Estimates, from a fitted model

Columns: ML-estimated Young's modulus [gigapascals]; ML-estimated thermal conductivity κ [W/(cm K)]; ML-estimated heat of formation [eV atom⁻¹]
Fe0.72Mn0.28 = 204 0.179 0.00
La5Mn6Ni16Ge10 = 123 0.080 -0.51
Zr0.36Nb0.64C = 469 0.346 -0.87
HoMg2 = 62 0.181 -0.11
NiPt2 = 228 0.74 -0.07
Zr0.96Mo0.04C = 398 0.277 -1.04
IrFeP = 243 0.058 -0.49
Cu2.55Li0.45Ge = 113 0.67 -0.11
Ta5.4Ti0.6Fe7 = 273 0.072 -0.19
Cd126Fe13 = 57 0.247 0.06
Fe12Be17O29 (space group F-43m) = 206 0.115 -2.38
Ba5As8 = 51 0.0099 -1.02
Li0.09Ca0.91Fe2As2 = 70 0.0290 -0.57
CeTa12Os4 = 245 0.130 -0.26
Al8Pd5 = 181 0.75 -0.80
Bi2Ti2S7 (space group Fm-3m) = 59 0.0085 -0.92
Sr0.97Na0.05Se2 (space group P-3m1) = 52 0.0123 -1.51
CuAlSeO = 93 0.0236 -1.50
O3Rh(CN)3 = 32.3 0.064 -0.33
Nb0.9V0.1C = 483 0.347 -0.69
LuMn6Ga0.72Ge5.28 = 196 0.0412 -0.31
Ti2GaCo = 174 0.205 -0.47
Sc2O2.85S0.15 = 217 0.080 -3.88
Mn1.7Ni2Sn1.3 = 128 0.245 -0.29